ML-r²SCAN with HSE06 band edges predicts that an As_S center in cubic Tl₃NbS₄ (P-43m, cubic) (in the growth that favours it most) (remark: further charges may be stable) has a defect formation energy at mid-gap of 0.96 eV.
an ML model of the study of a defect (r²SCAN, against HSE06's band edges) gives an Asᵢ center in tetragonal Al₂CTe (I-42d, tetragonal) (remark: further charges may be stable) a defect formation energy at mid-gap under the most favorable growth conditions of 4.35 eV.
ML-r²SCAN with HSE06 band edges gives Mg on In's site in La2In2SeS3 (C2) (in the growth that favours it most) (remark: further charges may be stable) a defect formation energy at mid-gap of 1.14 eV.
ML-r²SCAN+rVV10 with HSE06 band edges gives a Si_Ga center in orthorhombic La₂CuGaSe₅ (Cmc2₁, orthorhombic) (in the growth that favours it most) (remark: further charges may be stable) a defect formation energy at mid-gap of 0.64 eV.